Task: estimate the ML-r²SCAN result for GaInNd₂O₈Sr₂ (I4mm) (remark: without LO-TO splitting).
Answer: maximum zone-center phonon frequency (no LO-TO splitting) 727 cm-1

Task: estimate the ML-r2SCAN+rVV10 result for B₄Cl₁₆Cs₂RbTl (R3̄).
Answer: effective hole mass 11.5 m₀

Q: What does ML-r²SCAN give for a neutral Li vacancy defect (Vac_Li) in Ba₂CuLiP₂ (P6̄m2) (Li-rich)?
A: The formation energy E_f is 1.30 eV.

Q: What does ML-RPBE give for the (11-21) surface of Mo2OS3 (P3m1)?
A: The Ead of N using RPBE is 0.28 eV.